Machine-learning estimates for real and hypothetical materials:

Within ML-DFT-r2SCAN, Ca3Ga3CoPd2 (P-62m) is found to have an interband ε_2 at 3 eV of 9.6. YPd4Ga2Rh (R-3m) was studied in ML-DFT-r2SCAN, where its interband ε_2 at 3 eV equals 10.7. Within ML-DFT-r2SCAN, Hf2TaNi (P4/mmm) is found to have an interband ε_2 at 3 eV of 11.9. ordered SrAu2As0.5Sb1.5 (P-4m2) was studied in ML-r2SCAN+rVV10, where its interband ε_2 at 3 eV equals 13.1.